1. Ca6TiO8 (space group Fm-3m, No. 225), T = 300 K: ML-r²SCAN lattice contribution to thermal conductivity in the isotopically pure limit 8.1 W/(m K)